These calculated values have been blurred a little, so none is exact

| crystal | symmetry | case | method | result |
|---|---|---|---|---|
| cubic Y2O3 | Ia-3 | nearest-neighbor pair of germanium in place of one yttrium atom and germanium substituting for yttrium | approximate HSE06 | charge-conserving binding energy for Ge_Y(+1) + Ge_Y(+1) → Ge_Y–Ge_Y(+2) 0.41 eV |
| monoclinic HfO2 | P21/c | Lu on the Hf sublattice in the first coordination shell of Ca on the Hf sublattice | approximate HSE06 | binding energy of the pair in charge state -3 -0.18 eV |
| β-Ga2O3 | - | titanium substituting for gallium paired with the oxygen vacancy | approximate HSE06 | complex binding energy for total charge +1 -0.92 eV |
| Si2N2O | Cmc21 | nearest-neighbour configuration of Al occupying one Si site and the F_O substitutional defect | approximate HSE06 | binding energy (positive if they attract) (Fermi level at the valence band's top) 1.15 eV |